Learned estimates of DFT results for real and hypothetical materials

Crystal  Theory  Remark  Result
a-La₀.₈Zr₀.₂O₁.₁₆N₀.₂₉/MoS₂ monolayer insulator-semiconductor interface  ML-r2SCAN with hybrid band edges  a learned potential made the glass; this method failed a lab check  conduction band discontinuity (La₀.₈Zr₀.₂O₁.₁₆N₀.₂₉ relative to MoS₂) 2.9 eV
amorphous Er0.6Sn0.4O1.24N0.31 on GaN  ML-r2SCAN with hybrid band edges  a learned potential made the glass; this method failed a lab check; 4f levels left out  conduction band discontinuity (Er₀.₆Sn₀.₄O₁.₂₄N₀.₃₁ relative to GaN) -0.1 eV
amorphous Hf0.8Y0.2O1.9 on InP  ML-r2SCAN with hybrid band edges  a learned potential made the glass; this method failed a lab check  conduction band discontinuity (Hf₀.₈Y₀.₂O₁.₉ relative to InP) 2.6 eV
amorphous SrLaO3 on InGaAs2  ML-r2SCAN with hybrid band edges  a learned potential made the glass; this method failed a lab check  conduction band discontinuity (SrLaO₃ relative to InGaAs₂) 2.4 eV
a-Al₀.₈Sm₀.₂O₁.₅/Si insulator-semiconductor interface  ML-r2SCAN with hybrid band edges  a learned potential made the glass; this method failed a lab check; 4f levels left out  conduction band discontinuity (Al₀.₈Sm₀.₂O₁.₅ relative to Si) 1.7 eV
a-ScO₁.₂₉N₀.₁₄/4H-SiC insulator-semiconductor interface  ML-r2SCAN with hybrid band edges  a learned potential made the glass; this method failed a lab check  conduction band discontinuity (Sc₁O₁.₂₉N₀.₁₄ relative to 4H-SiC) 0.4 eV
a-Ga₀.₆Al₀.₄O₁.₅/4H-SiC insulator-semiconductor interface  ML-r2SCAN with hybrid band edges  a learned potential made the glass; this method failed a lab check  conduction band discontinuity (Ga₀.₆Al₀.₄O₁.₅ relative to 4H-SiC) -0.5 eV
a-Ba₀.₉Al₀.₁O₁.₀₅/3C-SiC insulator-semiconductor interface  ML-r2SCAN with hybrid band edges  a learned potential made the glass; this method failed a lab check  conduction band discontinuity (Ba₀.₉Al₀.₁O₁.₀₅ relative to 3C-SiC) 1.7 eV